Properties predicted by machine learning for materials that may not exist.

hexagonal Hg2Ti3O8 [P63mc, #186], at 300 K
functional: ML-r2SCAN+U
percentage contribution of four-phonon processes to the scattering of heat-carrying phonons: 14.0

monoclinic Ag2Ga2Te3S [C2, #5], substitutional Pd on the Ga site
functional: ML-r2SCAN+rVV10, against HSE06's band edges
distance of the deepest charge transition level from the closer band edge: 0.58 eV

Bi2Se2IBr [P3m1]
functional: ML-r2SCAN+rVV10
electron effective mass along [001]: 1.66 m0

monoclinic PSSe [C2/m, #12]
functional: ML-r2SCAN+rVV10
vibrational energy at 0 K: 39.0 meV per atom

tetragonal Ba2LaCu2TaO8 [P4/mmm, #123]
functional: ML-DFT-r2SCAN
estimated fundamental gap including spin–orbit effects: 0.42 eV

AgW2N2H4Se [P-1]
functional: ML-r2SCAN+rVV10 and r2SCAN
valence-band Fröhlich constant: 0.93

rhombohedral LuCl3 (lutetium chloride) [R-3c, #167]
functional: ML-DFT-HSE06
estimated smallest valence-to-conduction band separation at the same k-point: 6.41 eV

orthorhombic Hf3NSe [Cmcm, #63]
functional: ML-DFT-r2SCAN
ε_2^inter(0.5 eV): 46

Mg2TiSiAs4 [P1]
functional: ML-DFT-r2SCAN
longitudinal e_max: 0.21 C m⁻²

monoclinic SiO2C [Pm, #6]
functional: ML-r2SCAN+rVV10 and r2SCAN
maximum thickness-shear electromechanical coupling coefficient k²: 4.7 %

Hf2InPt9 [P4/mmm]
functional: ML-DFT-r2SCAN
net magnetization: 0.000 μB/atom

tetragonal Hf2Ag2Sn [P42/mnm, #136]
functional: ML-DFT-r2SCAN
ε_2^inter(1.25 eV): 31.4

Zr2PInS4 [I-4], at 300 K
functional: ML-DFT-r2SCAN
percentage contribution of tunneling to thermal conductivity: 5.4

SrGa2Se2S2 [Cccm]
functional: ML-r2SCAN+rVV10 shifted to the HSE06 gap
real part of the refractive index for E ∥ c at 589 nm: 2.38

CaY4Zn5 [P4/mmm]
functional: ML-DFT-r2SCAN
ε_2^inter(1 eV): 15.2

Ni6RuMo [P4/mmm]
functional: ML-DFT-r2SCAN
Young's modulus: 262 GPa